crystal  space group  theory  energy of formation [eV per atom]
Sc6As2N  Fm-3m  ML-r2SCAN  -1.1